| compound | space group | case | functional | defect formation energy [eV] |
|---|---|---|---|---|
| Ga3Al2C | Fm-3m | neutral C vacancy, C-rich | ML-r²SCAN | 0.32 |
| Sn5Rh3La2 | Cmc21 | neutral La monovacancy, La-rich | ML-GGA-PBEsol | 3.51 |
| GaCo5Mg2B2 | P4/mbm | neutral Mg monovacancy, Mg-rich | ML-r²SCAN | 2.35 |
| Li6GeSbSeS | I4mm | neutral S monovacancy, S-rich | ML-r²SCAN | 4.59 |
| Ca2Pd8As | Amm2 | neutral As vacancy, As-rich | ML-r²SCAN | 3.16 |
| CaSi2Ag2WS7 | Cm | neutral S monovacancy, S-rich | ML-r²SCAN | 2.32 |
| ordered SnTe0.5Se0.5 | Pm | neutral Te monovacancy, Te-rich | ML-r2SCAN+rVV10 | 2.04 |
| MoRuLa2O6 | P21/c | neutral O monovacancy, O-rich | ML-r²SCAN | 4.71 |
| NbLaO4 | I41/amd | neutral La monovacancy, La-rich | ML-r²SCAN | 15.75 |
| Cd2MgGeSe4 | Pmn21 | neutral Se vacancy, Se-rich | ML-HSE | 2.69 |
| HfSe | Fm-3m | neutral Se monovacancy, Se-rich | ML-GGA-PBEsol | 2.17 |
| Bi7Ac7K3Cs3O24 | P21 | neutral O monovacancy, O-rich | ML-r2SCAN+rVV10 | 3.39 |
| TcGd2O5 | P4/n | neutral O monovacancy, O-rich | ML-r²SCAN | 4.05 |
| PbSn3Mg2S8 | P-43n | neutral Mg monovacancy, Mg-rich | ML-r²SCAN | 3.67 |
| V3SiC | Cmcm | neutral C monovacancy, C-rich | ML-r²SCAN | 1.90 |
| SiSeF8 | P-421m | neutral Si vacancy, Si-rich | ML-r²SCAN | 15.37 |
| MoScMg2O6 | P1 | neutral O monovacancy, O-rich | ML-r²SCAN | 5.05 |
| Pd9Ca2Y | P4/mmm | neutral Pd monovacancy, Pd-rich | ML-r²SCAN | 0.80 |
| NiZnTa2MgO8 | P21 | neutral O monovacancy, O-rich | ML-r²SCAN | 5.60 |
| Ga3Ni20B6 | Fm-3m | neutral Ni monovacancy, Ni-rich | ML-r²SCAN | 0.99 |
| SiAsSe | P21/c | neutral As monovacancy, As-rich | ML-r2SCAN+rVV10 | 2.20 |
| TiTeF8 | P212121 | neutral F monovacancy, F-rich | ML-r²SCAN | 3.94 |
| CaGe | Cmcm | neutral Ca monovacancy, Ca-rich | ML-r²SCAN | 2.22 |
| Li3SbS4 | Pmn21 | neutral Li monovacancy, Li-rich | ML-r²SCAN | 4.03 |